These calculated values have been blurred a little, so none is exact.

Question: For B for Si in plane 2 (site 4, with 1 Ti and 4 Si as neighbours) at a contact of amorphous Ti0.50Si0.50 on Si, sample 7, what is the shift of the electron barrier in approximate r2SCAN (Ansatz, unrelaxed, k points: 4)? Answer: about 0.16 eV.
For a vacancy–yttrium defect pair (VO–YSn) in α-SnO (remark: Y_Sn–v_O(+3) has rearranged away from the named sites; Y_Sn–v_O(+1) has rearranged away from the named sites), the approximate DFT-r2SCAN transition level above valence band (+3/+1) is 0.26 eV.
Question: For C on N's site next to Ti on Al's site in wurtzite AlN (P63mc), what is the binding energy (positive if they attract) (C_N(0) + Ti_Al(+1) → C_N–Ti_Al(+1)) in approximate DFT-HSE06? Answer: 0.11 eV.
The approximate DFT-r2SCAN functional places the segregation energy (from the interior of Si0.75Ge0.25) for the Si-on-Si0.75Ge0.25(001) heterojunction with Be incorporated on an interfacial Ge or Si lattice site (1.66×10¹⁴ per cm²) (remark: the alloy is an ordered stand-in) at about -0.06 eV.
The segregation energy (from the interior of GaN) for Sc in place of Al or Ga at the interface of AlN on GaN(0001) (2.85×10¹⁴ per cm²), according to approximate DFT-r2SCAN, is about -0.1 eV.
For the transition level above valence band (0/-1) for a carbon–nitrogen defect pair (C_i–N_Si) in diamond cubic Si, the approximate DFT-r2SCAN value is 0.28 eV.
Checked the approximate DFT-r2SCAN upper bound on the migration barrier (in all three dimensions) for Pd migration by the interstitial mechanism in GeO2 (P42/mnm, rutile, charge +2) and got about 0.88 eV.
Using approximate DFT-r2SCAN, we find that the conduction band offset (GaP less Si) for the GaP/Si(001) interface is about 0.29 eV.
Approximate DFT-HSE06 puts the binding energy (positive if they attract) (between neutral defects) for a magnesium–gallium defect pair (MgZr–GaZr) in monoclinic ZrO2 (remark: the host may rearrange around Ga_Zr–Mg_Zr(0)) at about 0.80 eV.
Next is a zirconium–nitrogen defect pair (ZrGa–NO) in monoclinic Ga2O3 (remark: N_O–Zr_Ga(+5) may not be converged; the host may rearrange around N_O–Zr_Ga(+5)), where approximate DFT-HSE06 puts the binding energy (positive if they attract) (N_O(+4) + Zr_Ga(+1) → N_O–Zr_Ga(+5)) at about -2.3 eV.
Note on an In2Se3-tet/GaS heterobilayer (remark: this method failed a lab check: barrier for holes): hole barrier from the lower sheet into the upper with approximate r2SCAN+rVV10 with HSE06 band edges is -1.7 eV.
